Surrogate-model predictions for possibly hypothetical materials (not first-principles results):

Calculations on the (121) surface of HfNiSi [Pnma] with ML-r²SCAN yield a surface energy of 2.28 J/m².

Calculations on ZrVZn4 [P4/mmm, tetragonal] with ML-r²SCAN yield a shear modulus of 51 GPa.

Calculations on TiN(001) on CaMoO4(001) (scheelite structure) with ML-r2SCAN+rVV10 (remark: this method failed a lab check) yield a work of separation of 0.91 J/m².

With ML-r2SCAN with HSE06 band edges, we obtain for a native Li interstitial (Li_i) in Li6NCl3 [Ibca, orthorhombic] (in the growth that favours it most) (remark: further charges may be stable) a formation energy with Fermi level in mid gap of -0.39 eV.

Calculations on the (10-16) surface of CsPaAs2 [P63/mmc, hexagonal] with ML-r²SCAN yield an ionization potential of 3.21 eV.

Calculations on the junction between InxAl1−xAs (x = 0.25) and AlxGa1−xSb (x = 0.875), (001) orientation, at the in-plane lattice constant of GaSb with ML-HSE06 with spin–orbit coupling (remark: this method failed a lab check) yield a hole barrier from the first layer into the second of -0.42 eV.

With ML-r²SCAN, we obtain for the (Si_Cr + Cr_Si) defect complex in Gd4Cr4SiO20 [C2/m, monoclinic] (charge: 0) an energy to exchange two nearby atoms of 1.24 eV.

Calculations on amorphous Si0.44Al0.34B0.22O1.72 with ML-r2SCAN+rVV10 (remark: a learned potential made the glass) yield a formation energy of -2.92 eV/atom.

Calculations on Pd3Zn2 [P4/mbm, tetragonal] with ML-r²SCAN yield a resistivity at 300 K of 5.9 μΩ cm.

With ML-HSE, we obtain for Sc7P8O24 [Pm, monoclinic] a predicted band gap of 0.72 eV.

With ML-r2SCAN, quasi-harmonic to first order, we obtain for PaInC2 [P4/nmm, tetragonal] a mean linear thermal expansion at 300 K by r2SCAN of 9.5 10⁻⁶/K.

Calculations on MnNbVSe4 [C2/m] with ML-r²SCAN yield an energy of formation of -0.98 eV per atom.

Calculations on Pm-3m RuAl(100) on R-3m Bi2Te2Se(0001) with ML-r2SCAN+rVV10 (remark: this method failed a lab check) yield a work of separation of 2.81 J/m².

Calculations on Hf2MoIr [Fm-3m, cubic] with ML-r²SCAN yield a bulk modulus of 204 GPa.

Calculations on the junction between AlxGa1−xAs (x = 0.1875) and AlxGa1−xAs (x = 0.4375), (001) orientation, at the in-plane lattice constant of GaP with ML-HSE06 with spin–orbit coupling (remark: this method failed a lab check) yield a hole barrier from the first layer into the second of 0.15 eV.

With ML-HSE, we obtain for Sr2Be2Bi4Se9S [P212121, orthorhombic] an electronic permittivity of 9.3.

Calculations on LaNi5Sn [P63/mmc] with ML-r²SCAN yield a shear modulus of 48.3 GPa.

Calculations on CaBa2Ni8Rh [R-3m] with ML-r²SCAN yield an energy of formation of -0.01 eV per atom.

With an ML model of the study of a defect (r2SCAN, against HSE06's band edges), we obtain for interstitial Cl (Cl_i) in CdZnSi2P4 [I-4, tetragonal] (remark: further charges may be stable) a defect's formation energy in mid-gap, under the growth that favours it of 3.71 eV.

Calculations on the junction between Al0.75Ga0.25As0.6875Sb0.3125 and GaAs1−xSbx (x = 0.625), (001) orientation, at the in-plane lattice constant of InP with ML-HSE06 with spin–orbit coupling (remark: this method failed a lab check) yield a hole barrier from the first layer into the second of -0.56 eV.

Calculations on trigonal SiTe2(0001) grown on rhombohedral Al4C3(0001) with ML-r2SCAN+rVV10 (remark: this method failed a lab check) yield a work of separation of 0.47 J/m².

Calculations on ML SnS2 in contact with Sb(01-12) with ML-r2SCAN+rVV10 yield a unrelaxed work of separation of 0.34 J/m².

With ML-r2SCAN with hybrid band edges, we obtain for 4H-SiC with an a-AlO0.33N0.78 overlayer (remark: a learned potential made the glass; this method failed a lab check) an electron barrier of 0.34 eV.

Calculations on the (121) surface of Pb3SnTe4 [Pmm2, orthorhombic] with ML-r2SCAN+rVV10 yield a surface energy of 0.36 J/m².